These calculated values have been blurred a little, so none is exact

compound; case; functional; result
m-ZrO2; N_O-Y_Zr pair; approximate DFT-HSE06; binding energy (positive if they attract) (Fermi level at the conduction band's bottom) -0.59 eV
AlN; Ge_Al-H_i pair; approximate DFT-HSE06; binding energy (positive if they attract) (Ge_Al(-1) + H_i(-1) → Ge_Al–H_i(-2)) -0.48 eV